Surrogate-model predictions for materials that may not exist (not calculations)

[ML-r2SCAN] NaWSbO6 (P42/mmc), at 300 K: wavenumber below which vibrational modes carry 90% of the heat current = 228 cm-1
[ML-r2SCAN+rVV10] BaRa4Te5 (I4/mmm), at 300 K: wavenumber below which vibrational modes carry 90% of the heat current = 72 cm-1
[ML-r2SCAN+U] NiWO4 (nickel(II) tungstate) (Imma), at 300 K: wavenumber below which vibrational modes carry 90% of the heat current = 194 cm-1
[ML-r2SCAN+rVV10] K2AgSb (Cmcm), at 300 K: wavenumber below which vibrational modes carry 90% of the heat current = 81 cm-1
[ML-r2SCAN+U] CuGe2(AsO4)2 (P-1), at 300 K: wavenumber below which vibrational modes carry 90% of the heat current = 207 cm-1
[ML-r2SCAN] Cs2Li3Nb4F24 (P3), at 300 K: wavenumber below which vibrational modes carry 90% of the heat current = 172 cm-1
[ML-r2SCAN] NaErO2 (P21/c), at 300 K: wavenumber below which vibrational modes carry 90% of the heat current = 174 cm-1
[ML-r2SCAN+U] BaUO4 (barium monouranate) (Imma), at 300 K: wavenumber below which vibrational modes carry 90% of the heat current = 419 cm-1
[ML-r2SCAN] Sr3SnNb8O24 (C2), at 300 K: wavenumber below which vibrational modes carry 90% of the heat current = 309 cm-1
[ML-r2SCAN+rVV10] Au3TaSe4 (P-43m), at 300 K: wavenumber below which vibrational modes carry 90% of the heat current = 49 cm-1
[ML-r2SCAN+U] HfTaVO6 (P42nm), at 300 K: wavenumber below which vibrational modes carry 90% of the heat current = 200 cm-1
[ML-r2SCAN] CaAl2O4 (calcium monoaluminate) (Ama2), at 300 K: wavenumber below which vibrational modes carry 90% of the heat current = 417 cm-1
[ML-r2SCAN+rVV10] Mg4CdSe5 (P3m1), at 300 K: wavenumber below which vibrational modes carry 90% of the heat current = 105 cm-1
[ML-r2SCAN] B2SO6 (P-31m), at 300 K: wavenumber below which vibrational modes carry 90% of the heat current = 411 cm-1
[ML-r2SCAN] SrZn(SeO4)2 (R-3), at 300 K: wavenumber below which vibrational modes carry 90% of the heat current = 213 cm-1
[ML-r2SCAN] La4Zr3Se12 (P-1), at 300 K: wavenumber below which vibrational modes carry 90% of the heat current = 110 cm-1